1. In0.0625Al0.25Ga0.6875As/ZnSe0.375S0.625 heterostructure, strained to Ge (110): ML-HSE06+SOC estimated E_g(second layer) 2.43 eV
2. ZnO/Mg0.1875Cd0.0625Zn0.75O on GaN(0001): ML-HSE06+SOC estimated E_g(second layer) 2.66 eV